# Machine-learning estimates for materials that may not exist

| compound | space group | method | result |
|---|---|---|---|
| S<sub>5</sub>Ru | C2/m | ML-r2SCAN, quasi-harmonic to first order | mean linear thermal expansion coefficient at 300 K from r2SCAN 10 ppm/K |
| Zn<sub>2</sub>Cd<sub>4</sub>Te<sub>3</sub>P<sub>2</sub>Se<sub>7</sub> | I-42d | ML-r2SCAN+rVV10 | mean linear CTE at 300 K 7 ppm/K |
| Rb<sub>3</sub>AgNa<sub>2</sub>Fe<sub>2</sub>F<sub>12</sub> | R3m | ML-r2SCAN, quasi-harmonic to first order | mean linear thermal expansion coefficient at 300 K from r2SCAN 31 ppm/K |
| K<sub>5</sub>GeAs<sub>3</sub> | Pnma | ML-r2SCAN, quasi-harmonic to first order | mean linear thermal expansion coefficient at 300 K from r2SCAN 28 ppm/K |
| ordered HfGe<sub>1.5</sub>Si<sub>0.5</sub> | C222<sub>1</sub> | ML-r²SCAN | mean linear CTE at 300 K 11 ppm/K |
| Cd<sub>6</sub>CoAg<sub>2</sub>Pt<sub>2</sub> | P-1 | ML-r2SCAN, quasi-harmonic to first order | mean linear thermal expansion coefficient at 300 K from r2SCAN 18 ppm/K |
| Ra<sub>2</sub>W<sub>5</sub>O<sub>9</sub> | P4/mmm | ML-r²SCAN | mean linear CTE at 300 K 6 ppm/K |
| Y<sub>5</sub>Al<sub>5</sub>As<sub>6</sub>N<sub>4</sub> | R-3m | ML-r2SCAN, quasi-harmonic to first order | mean linear thermal expansion coefficient at 300 K from r2SCAN 7 ppm/K |
| V<sub>3</sub>AlN | Cmcm | ML-r2SCAN, quasi-harmonic to first order | mean linear thermal expansion coefficient at 300 K from r2SCAN 7 ppm/K |
| CsAl<sub>3</sub> | Fmm2 | ML-r2SCAN, quasi-harmonic to first order | mean linear thermal expansion coefficient at 300 K from r2SCAN 20 ppm/K |
| Re<sub>2</sub>Si | I4/mcm | ML-r²SCAN | mean linear CTE at 300 K 6 ppm/K |
| Ag<sub>2</sub>AuZn | P4/mmm | ML-r2SCAN, quasi-harmonic to first order | mean linear thermal expansion coefficient at 300 K from r2SCAN 21 ppm/K |
| In4B6O15 | R3 | ML-r2SCAN, quasi-harmonic to first order | mean linear thermal expansion coefficient at 300 K from r2SCAN 3 ppm/K |
| LaTaO<sub>4</sub> | I4<sub>1</sub>/a | ML-r2SCAN, quasi-harmonic to first order | mean linear thermal expansion coefficient at 300 K from r2SCAN 8 ppm/K |
| AuNi3P2 | C2/m | ML-r2SCAN, quasi-harmonic to first order | mean linear thermal expansion coefficient at 300 K from r2SCAN 13 ppm/K |
| GaSi<sub>2</sub>As | Imm2 | ML-r2SCAN, quasi-harmonic to first order | mean linear thermal expansion coefficient at 300 K from r2SCAN 5 ppm/K |
| LaTm3S6 | P21/m | ML-r2SCAN+rVV10, quasi-harmonic to first order | mean linear thermal expansion coefficient at 300 K from r2SCAN 9 ppm/K |
| Pd5Ga | C2/m | ML-r²SCAN | mean linear CTE at 300 K 13 ppm/K |
| Ag<sub>2</sub>HfS<sub>3</sub> | Cmce | ML-r²SCAN | mean linear CTE at 300 K 13 ppm/K |
| CsBeAsO<sub>4</sub> | Pna2<sub>1</sub> | ML-r²SCAN | mean linear CTE at 300 K 13 ppm/K |
| WAl<sub>2</sub> | P6/mmm | ML-r²SCAN | mean linear CTE at 300 K 8 ppm/K |
| Sc<sub>3</sub>InSb<sub>5</sub>Ru<sub>11</sub> | R-3m | ML-r²SCAN | mean linear CTE at 300 K 9 ppm/K |
| Tl<sub>3</sub>Si<sub>26</sub> | R3m | ML-r2SCAN, quasi-harmonic to first order | mean linear thermal expansion coefficient at 300 K from r2SCAN 6 ppm/K |
| PuB2P | R-3m | ML-r2SCAN, quasi-harmonic to first order | mean linear thermal expansion coefficient at 300 K from r2SCAN 8 ppm/K |
| V<sub>4</sub>TaC<sub>4</sub> | I4/m | ML-r2SCAN, quasi-harmonic to first order | mean linear thermal expansion coefficient at 300 K from r2SCAN 6 ppm/K |
| Li<sub>2</sub>CuVS<sub>4</sub> | I-42m | ML-r²SCAN | mean linear CTE at 300 K 14 ppm/K |
| Hf<sub>2</sub>Sn<sub>4</sub>Nb<sub>2</sub>O<sub>13</sub> | P1 | ML-r2SCAN, quasi-harmonic to first order | mean linear thermal expansion coefficient at 300 K from r2SCAN 6 ppm/K |
| C<sub>27</sub>H<sub>27</sub>NO<sub>4</sub> | P1 | ML-r²SCAN | mean linear CTE at 300 K 23 ppm/K |
| C<sub>10</sub>H<sub>10</sub>O<sub>7</sub> | P-1 | ML-r²SCAN | mean linear CTE at 300 K 19 ppm/K |
| FeO<sub>2</sub> | Pbcn | ML-r2SCAN, quasi-harmonic to first order | mean linear thermal expansion coefficient at 300 K from r2SCAN 7 ppm/K |
| CaCuO2 | I41/a | ML-r²SCAN | mean linear CTE at 300 K 11 ppm/K |
| Ta<sub>2</sub>Co<sub>2</sub>Al | P4<sub>2</sub>/nmc | ML-r2SCAN, quasi-harmonic to first order | mean linear thermal expansion coefficient at 300 K from r2SCAN 7 ppm/K |